Values estimated by a neural network for known or invented materials (not first-principles results)

[ML-r2SCAN meta-GGA] fcc germanium, Al at infinite dilution: solution energy E_sol (elemental solute reference) = 0.20 eV
[ML-r2SCAN meta-GGA] La8Si3Ge9Ir15Ru (#156): electron-phonon resistivity at 300 K = 63 uOhm cm
[ML-HSE06 hybrid DFT] Y0.51Si0.4Ti0.09O0.928N0.545 glass (remark: a learned potential made the glass): estimated gap with tail states = 3.59 eV
[ML-HSE06 hybrid DFT] Be2SnSiAs4 (I-4), Sb on Si's site (remark: further charges may be stable): (+1/0) CTL above the VBM = 1.18 eV
[ML-r2SCAN meta-GGA] CaTi3TeSeO8 (P-1): total (electronic + ionic) dielectric constant = 19.4
[ML-r2SCAN meta-GGA] ThAlGaRh2C (#194): shear modulus μ = 59 GPa
[ML-r²SCAN+rVV10] I4/mmm MoSi2(001) on I4/mmm TaNi2(001) (remark: this method failed a lab check): ideal work of separation (W_sep) = 4.59 J/m2
[ML-r²SCAN+rVV10] amorphous Mg65Zn23Zr7Ga5 oxide (remark: a learned potential made the glass): ρ = 3.91 g/cm^3
[ML-r²SCAN+rVV10 with HSE06 band edges] Fm-3m BaO(100) on Pmc21 InGaN2(100) [wurtzite (11-20)]: VBM of BaO relative to InGaN2 = -1.58 eV
[ML-HSE06 hybrid DFT] Mg0.54Si0.46O0.73N0.487 glass (remark: a learned potential made the glass): estimated gap with tail states = 3.94 eV
[ML-r²SCAN+rVV10] Cr(110) bonded to Zr-terminated CaZrO3(010) (orthorhombic perovskite type) (remark: this method failed a lab check): separation work = 1.92 J/m2
[ML-r2SCAN meta-GGA] K6Na15Al3Zn2O17(40-1) surface (#4): surface energy = 0.63 J/m2
[ML-r2SCAN meta-GGA] ScAgHg4S6 (#70), temperature: 300: lattice contribution to the thermal conductivity at 300 K (directional average, single isotope per element, r2SCAN + BTE) = 0.50 W/(m K)
[ML-r²SCAN+rVV10] K4Au3I(10-10) surface (#166): surface energy = 0.31 J/m2
[ML-r²SCAN+rVV10 with HSE06 band edges] hexagonal FeSn(0001)/rhombohedral KNdTe2(10-14) contact (remark: this method failed a lab check; 4f levels left out): n-type SBH = 0.56 eV
[ML-DFT-LDA] Tc3Pd(110) surface (#223): E_vac − EF = 4.81 eV